orthorhombic Lu5Y3O12 (I212121), at 300 K / ML-r2SCAN / isotopically pure lattice thermal conductivity 11 W/m-K
Co2NbO3(BiO4) (Cm) / ML-r²SCAN+U and HSE06 / low-frequency dielectric constant 21
rhombohedral SrCu9Al4 (R3c) / ML-r2SCAN / predicted bandgap 0.0 eV
amorphous Si72Al16La12 oxynitride with 95% N / ML-r²SCAN+rVV10 (remark: a learned potential made the glass) / mass per unit volume 3.6 g/cm³